Estimated by a model fitted to DFT

- B4 zinc oxide, Zn-site Mn neighboring Zn-site K: estimated HSE06 association energy for neutral pair from neutral constituents (positive means attraction) 1.75 eV
- zinc-blende SiGe (F-43m), Mg on Ge's site next to P on Ge's site, an ordered alloy: ML-predicted HSE06 association energy for neutral pair from neutral constituents (positive means attraction) 1.42 eV
- cubic cuprous oxide (#224), interstitial C atom neighboring Cu-site Sc: surrogate HSE06 association energy for Sc_Cu⁺ + C_i⁻ → (Sc_Cu–C_i)⁰ (positive means attraction) 2.28 eV
- wurtzite gallium nitride, Ga-site W neighboring Ga-site Sc: surrogate HSE06 association energy for Sc_Ga⁰ + W_Ga⁺ → (Sc_Ga–W_Ga)⁺ (positive means attraction) 0.17 eV
- monoclinic HZO (#7), Zr-site Y neighboring O-site Te, chemically ordered alloy: surrogate HSE06 association energy for neutral pair from neutral constituents (positive means attraction) 1.59 eV
- diamond-cubic germanium, Te substitutional neighboring a S substitutional: ML-HSE06 association energy for S_Ge⁰ + Te_Ge²⁺ + 2 e⁻ → (S_Ge–Te_Ge)⁰ (positive means attraction) 1.67 eV
- h-BN (P63/mmc), Si on B's site next to W on B's site: estimated HSE06 (remark: shallow levels aren't counted) (+/0) charge transition level above the VBM 3 eV
- cubic gallium phosphide (#216), interstitial Lu (Lu_i) diffusion, zinc-blende, +3 charge state: surrogate HSE06 migration barrier 1.88 eV
- hexagonal lanthanum oxide, O-site N neighboring O-site C: surrogate HSE06 (remark: shallow levels aren't counted) (5+/3+) charge transition level above the VBM 2.54 eV
- cubic aluminum arsenide (#216), interstitial Sb (Sb_i) diffusion, zinc-blende, -1 charge state: estimated HSE06 migration barrier 0.91 eV
- rhombohedral lithium tantalate (#161), interstitial Ni (Ni_i) diffusion, rhombohedral, +1 charge state: surrogate r2SCAN migration barrier 1.12 eV
- monoclinic HfO2 (P21/c), Ba on Hf's site next to interstitial N: estimated HSE06 (remark: shallow levels aren't counted) (+/0) charge transition level above the VBM 1.65 eV
- alpha-quartz silica, Si-site Zr neighboring Si-site Cd: ML-predicted HSE06 association energy for Cd_Si²⁻ + Zr_Si⁰ → (Cd_Si–Zr_Si)²⁻ (positive means attraction) -0.03 eV
- monoclinic IGZO (#10), interstitial Co atom neighboring Ga-site As, chemically ordered alloy: ML-HSE06 association energy for As_Ga⁰ + Co_i⁺ → (As_Ga–Co_i)⁺ (positive means attraction) 0.36 eV
- zircon-type hafnium silicate, Si-site P neighboring O-site As: surrogate HSE06 association energy for As_O⁵⁺ + P_Si⁺ → (As_O–P_Si)⁶⁺ (positive means attraction) -1.1 eV
- diamond cubic Si (Fd-3m), Se on Si's site next to interstitial Fe: ML-HSE06 association energy for E_F at the CBM (positive means attraction) 0.57 eV